These calculated values have been blurred a little, so none is exact.

Evaluating the GB segregation energy E_seg per defect for a Σ13(320) grain boundary in Ir with substitutional Cl at the loose site with approximate r2SCAN gives about -3.51 eV.
For a system consisting of a Σ = 9 (114) CSL boundary in cobalt (second configuration) doped interstitially with F at both site 1 and site 3, the approximate r2SCAN GB segregation energy E_seg per defect is -2.30 eV.
Using approximate r²SCAN (Ansatz, relaxing), we find that the GB segregation energy E_seg per defect for a Σ11(113) grain boundary in copper with sulfur replacing the host atom at the most spacious site is about 0.06 eV.
With exchange and correlation described by approximate r²SCAN (Ansatz, on a learned potential's structure, mesh ang: 32), the GB segregation energy E_seg per defect for the Ru (10-12) GB containing a vacancy at its loose site is about -0.7 eV.
The GB segregation energy E_seg per defect for a Σ5(210) grain boundary in Cu with C at interstitial site 2 (2-fold supercell), according to approximate r²SCAN (Ansatz, on a learned potential's structure, coarse mesh), is about -1.10 eV.
In the approximate r²SCAN (Ansatz, on a learned potential's structure, grain ang: 11, mesh ang: 32) description of the Si-doped W Σ3(112) GB (substitution at the compact site), the GB segregation energy E_seg per defect is about -0.28 eV.
